Machine-learning estimates for real and hypothetical materials

| Formula | Space group | Case | Method | Remark | Result |
|---|---|---|---|---|---|
| monoclinic MnNiSnRu | C2/c | - | ML-DFT-r2SCAN | - | formation energy from the elements -0.18 eV/atom |
| a-SbTeSe (atomic ratio Sb:Te:Se = 23:58:19) | - | - | ML-r2SCAN+rVV10 | a learned potential made the glass | mass density 5.68 g cm⁻³ |
| tetragonal Rb2Ba6As5HO | I4/mcm | (112) facet | ML-DFT-r2SCAN | - | E_surf 0.43 J/m^2 |
| monoclinic Sr8RhZn2 | C2/m | - | ML-DFT-r2SCAN | - | plasma energy ħω_p (r2SCAN) 2.04 eV |
| SrTiO3/PbZr0.25Ti0.75O3 heterojunction, strained to PrScO3 (001) | - | - | an ML model of a dielectric-dependent hybrid + SOC | this method failed a lab check | hole barrier from SrTiO3 into PbZr0.25Ti0.75O3 -0.63 eV |
| tetragonal Zr2ZnIn3 | I4_1md | (110) facet | ML-DFT-r2SCAN | - | workfunction 4.17 eV |
| monoclinic Al7BN8 | Cm | interstitial La (La_i) | an ML model of the study of a defect (r2SCAN, against HSE06's band edges) | further charges may be stable | ΔH_f of the defect at E_F = E_VBM + E_g/2 in its most favorable growth limit 5.20 eV |
| tetragonal CuAlTe2(001)/orthorhombic FeSe2(010) | - | - | ML-r2SCAN+rVV10 with HSE06 band edges | - | hole barrier from CuAlTe2 into FeSe2 0.06 eV |
| a-W–Al–Hf–Si–O–N (22.7 at.% W, 1.9 at.% Al, 1.9 at.% Hf, 1.1 at.% Si, 62.9 at.% O and 9.4 at.% N) | - | - | ML-r2SCAN+rVV10 | a learned potential made the glass | mass density 5.95 g cm⁻³ |
| cubic TaRu3Pt2Rh7 | Fm-3m | (331) facet | ML-DFT-r2SCAN | - | E_surf 2.56 J/m^2 |
| Sr7CaMgSn7O16 | P3m1 | temperature: 300 | ML-DFT-r2SCAN | - | mean κ_lat at 300 K with no phonon–isotope scattering (r2SCAN phonon BTE) 3.4 W/(m·K) |
| tetragonal NdBi2O4I | P4/mmm | - | ML-DFT-r2SCAN | without LO-TO splitting | highest optical phonon frequency at Γ 512 cm^-1 |
| Ti-B-As amorphous alloy (19 at.% B and 6 at.% As, balance Ti) | - | - | ML-r2SCAN with HSE06's shift | a learned potential made the glass; this method failed a lab check | predicted Tauc gap 3.00 eV |
| triclinic Bi6ZnO4(AsO4)4 | P1 | - | ML-DFT-r2SCAN | - | hole eff. mass 6.8 m_e |
| InAlP (75% In)/Zn0.75Mg0.25S0.4375Te0.5625 heterojunction, strained to InP (001) | - | - | ML-HSE06 + SOC | this method failed a lab check | hole barrier from In0.75Al0.25P into Zn0.75Mg0.25S0.4375Te0.5625 -0.01 eV |
| BaSrCaH4Br2 | I4mm | - | ML-DFT-r2SCAN | - | electronic part of the relative permittivity at the r²SCAN level 3.74 |